Estimated by a model fitted to DFT

## hafnon, HfSiO4, nearest-neighbour configuration of the Mg_Hf substitutional defect and the Cl_i defect
ML-predicted HSE06 results
remark: shallow levels aren't counted
+2/+1 thermodynamic level (from VBM): 0.27 eV

## baddeleyite-type HfO2, F replacing an O atom paired with Se substituting for O
ML-estimated HSE06 results
remark: shallow levels aren't counted
position of the +3/+1 level above the VBM: 1.63 eV

## MgO (Fm-3m), 1NN complex of an extra Cr atom between lattice sites with substitutional As on the O site
estimated HSE06 results
remark: shallow levels aren't counted
energy of the +1/0 transition above the valence band top: 3.98 eV

## 4H-SiC, complex of an extra, interstitial chromium atom and an oxygen interstitial
ML-HSE06 results
remark: shallow levels aren't counted
transition level above valence band (+2/+1): 1.18 eV

## theta-Al2O3 (C2/m), Cu occupying one Al site paired with the N_O substitutional defect at nearest-neighbour distance
surrogate HSE06 results
remark: shallow levels aren't counted
energy of the -1/-2 transition above the valence band top: 3.54 eV

## diamond, Li_i defect as a nearest neighbour of a single C vacancy
estimated HSE06 results
remark: shallow levels aren't counted
-1/-2 thermodynamic level (from VBM): 4.87 eV

## wurtzite ZnO, P on Zn's site next to interstitial C
ML-predicted HSE06 results
remark: shallow levels aren't counted
+3/+1 level relative to the VBM: 1.39 eV

## Hf0.5Zr0.5O2 in hafnia's polar orthorhombic form, with Hf and Zr in alternate (001) planes, Ca_Hf-Si_Hf pair
surrogate HSE06 results
remark: shallow levels aren't counted
0/-2 thermodynamic level (from VBM): 1.5 eV